Estimates, from a fitted model

Columns: ML-estimated modulus of compression [gigapascals]; ML-estimated mean atomic volume [Å³]; ML-estimated coefficient of thermal conductivity [W/(m K)]; ML-estimated melting point T_m [K]
NdYB = 58, 23.4, 11.9, 1423
PtBi2I = 55, 29.2, 4.29, 893
AsFSrZn = 62, 19.33, 2.32, 1538
Rb6TeS6 = 16.0, 34.5, 0.55, 844
Dy2Zr2O7 (Fd-3m) = 169, 13.15, 1.92, 2541
ZnCd3Ge4P8 = 79, 21.7, 7.8, 1096
Na0.14Ca0.86Mg0.46Ti0.54Si2O6 = 123, 11.51, 3.68, 1637
Mn(ClO3)2 = 15.0, 15.40, 2.68, 396
SrReH9 = 26.5, 9.66, 2.23, 671
CCrO3 = 125, 9.39, 9.6, 1462
Ce1.96Dy0.04N3.025 = 136, 15.35, 4.71, 2008
SrGeS3 = 38.0, 24.5, 1.20, 1207
Ge2Pd = 118, 16.96, 24.6, 900
Co2NiSe4 = 92, 16.38, 2.06, 1107
SrLiPO4 = 73, 12.35, 2.18, 1567
Cr2CuS6W = 71, 17.77, 2.30, 1357